Estimated by a model fitted to DFT

crystal	symmetry	system	method	result
monoclinic HfO2	P21/c	N on the O site paired with P substituting for O	ML-estimated HSE06	binding energy of the pair in charge state +8 0.51 eV
silicon	-	F in place of one Si atom beside an As_Si substitution	ML-predicted HSE06	Fermi-level-dependent binding energy at the valence band's top 0.2 eV
bixbyite Sc2O3	-	1NN complex of P on the Sc sublattice with a single Cd atom replacing Sc	ML-predicted HSE06	energy lowering upon pairing, Cd_Sc(-1) + P_Sc(-4) → Cd_Sc–P_Sc(-5) -0.57 eV
wurtzite ZnO	-	Be in place of one Zn atom paired with Mn in place of one Zn atom	ML-estimated HSE06	binding energy of the neutral pair 0.08 eV